Estimates, from a fitted model

# ML-estimated average atomic volume [Å³]; ML-estimated bulk modulus B [gigapascals]
As2 Eu1 Se7 Yb2 | 25.9, 44.0
Li3Fe2Ag3F12 | 12.26, 57
Tb3Si2S8Br | 22.2, 56
F6 Hg2 Mn2 Te1 | 16.67, 56
SmB2Cr3 | 12.46, 157
Al6 Cu9 O22 Sn2 | 10.32, 162
CuH9C4OI | 11.16, 12.1
Si7 W1 Y3 | 17.73, 116
As1 Ca1 Sn1 | 26.7, 44.0
Ag1 Ga1 Li2 | 15.48, 51
Ba2 Ce1 Ir1 O6 | 15.01, 147
Mg2ZnAs2 | 20.5, 55
Ge2 La1 Mg1 | 22.8, 69
Si2NiH7BrCl2O2 | 15.31, 10.8
InSeClO4 | 17.01, 30.0
O6 Sn2 W1 Zr1 | 16.02, 38.8